Ca$_{6}$Ga$_{4}$Pd$_{3}$Rh$_{4}$ [R3m] | ML-r2SCAN | average sound velocity 2.56 km/s
Sr4Pa3SbO14 [P212121] | ML-r2SCAN | average sound velocity 3.24 km/s
MnV$_{14}$Ge [Cmmm] | ML-r2SCAN | average sound velocity 3.10 km/s
AgMn(AsO$_{4}$)$_{2}$ [P$\bar{1}$] | ML-r²SCAN+U | average sound velocity 2.95 km/s
Sr$_{3}$Pd$_{7}$Ga$_{2}$ [R$\bar{3}$m] | ML-r2SCAN | average sound velocity 2.40 km/s
AgBi5Te8 [C2] | ML-r²SCAN+rVV10 | average sound velocity 1.56 km/s
HfNbMn$_{4}$ [F$\bar{4}$3m] | ML-r2SCAN | average sound velocity 3.46 km/s
CdZn$_{2}$Se$_{3}$ [Cmc2$_{1}$] | ML-r2SCAN | average sound velocity 2.32 km/s
LaCuPAu2 [Pm] | ML-r2SCAN | average sound velocity 2.00 km/s
Ti$_{2}$WGa$_{2}$ [P4/mbm] | ML-r2SCAN | average sound velocity 3.68 km/s
AgTe$_{2}$ [Pa$\bar{3}$] | ML-r2SCAN | average sound velocity 1.60 km/s
Ca$_{5}$Ga$_{2}$Si$_{3}$O$_{14}$ [C2/c] | ML-r2SCAN | average sound velocity 4.73 km/s
Y$_{4}$Pd$_{2}$GaSi$_{4}$ [C2] | ML-r2SCAN | average sound velocity 3.61 km/s
strontium disilicide (SrSi$_{2}$) [I4$_{1}$/amd] | ML-r2SCAN | average sound velocity 3.81 km/s
Mn$_{2}$Ti$_{3}$Bi(AsO$_{4}$)$_{6}$ [R3] | ML-r²SCAN+U | average sound velocity 3.47 km/s
La$_{8}$Ag$_{4}$BiSbAs$_{2}$C$_{2}$ [P4/mmm] | ML-r²SCAN+rVV10 | average sound velocity 2.41 km/s